Predictions of a model fitted to DFT for known or invented materials (not calculations).

formula, space group, theory, bulk modulus [GPa]
tetragonal LaLiF₄, "I4₁/a, tetragonal", ML-r²SCAN, 75
Li2SnO3, C2/m, ML-r²SCAN, 98
trigonal PaW₅, "P3̄m1, trigonal", ML-r²SCAN+rVV10, 263
monoclinic Na₂MgC₂O₆, "P2₁/c, monoclinic", ML-r²SCAN+U, 69
tetragonal TiSrSb, "P4/nmm, tetragonal", ML-r²SCAN, 49
monoclinic In₄RaSe₇, "C2/c, monoclinic", ML-r²SCAN, 25
rhombohedral Sn₃Ga₂Al₃Ba₈O₈, "R3̄m, rhombohedral", ML-r²SCAN, 58
hexagonal LaInTe₃, "P6/mmm, hexagonal", ML-r²SCAN+rVV10, 36